Compound	Space group	System	Method	Ionization potential [eV]
CaPoO3	Pna2_1, orthorhombic	(010) face	ML-r2SCAN	5.67